| crystal | method | remark | Schottky barrier to the conduction band [eV] |
|---|---|---|---|
| Pm-3m HfIr3(110) on P63/mmc BaAgP(10-10) | ML-r²SCAN+rVV10 with HSE06 band edges | this method failed a lab check | 0.7 |